Formula  Symmetry  System  Functional  Remark  Result
orthorhombic ZnLa4GeO (1 0 0) surface  Cmcm, No. 63  -  ML-DFT-r2SCAN  -  work function 2.48 eV
tetragonal BaY5GePt7  I4/mmm, No. 139  -  ML-DFT-r2SCAN  -  predicted band gap 0.00 eV
single-layer MoSSe (S side down)/VN(100)  -  -  ML-r²SCAN+rVV10  -  unrelaxed work of separation 0.72 J/m²
rhombohedral GaPd6Ca2P  R-3m, No. 166  -  ML-DFT-r2SCAN  -  energy of formation -0.75 eV/atom
amorphous Ge70Te17Ti7Hf6 oxide  -  -  ML-r²SCAN with HSE06's shift  a learned potential made the glass; this method failed a lab check  predicted Tauc gap 4.46 eV
tetragonal ordered AlSb0.5As0.5  P-4m2, No. 115  arsenic self-interstitial  ML-r²SCAN+rVV10 with HSE06 band edges  further charges may be stable  transition level above valence band (0/-1) 0.65 eV
hexagonal Ga3Zr5 (10-10) surface  P63/mcm, No. 193  -  ML-r²SCAN+rVV10  -  surface energy 2.09 J/m2
YCO  C2/m  O vacancy, in the growth that favours it most  ML-r²SCAN with HSE06 band edges  further charges may be stable  formation energy with Fermi level in mid gap -0.91 eV
tetragonal Cd2GeSe4 (1 0 0) surface  I-42m, No. 121  -  ML-DFT-r2SCAN  -  surface energy 0.34 J/m2
trigonal AlMnLiF6 (11-20) surface  P3m1, No. 156  from the bulk band edges  ML-r²SCAN+U  -  ionization energy 7.18 eV
trigonal KSi3AgO7  P31c, No. 159  -  ML-DFT-r2SCAN  -  bulk modulus 77 GPa
a-SiO2/a-HfO2 interface with La–P oxide interlayer (cation ratio 75:25)  -  -  ML-DFT-r2SCAN  a learned potential made the glass; this method failed a lab check; the HfO2 is largely crystalline  threshold shift -0.558 V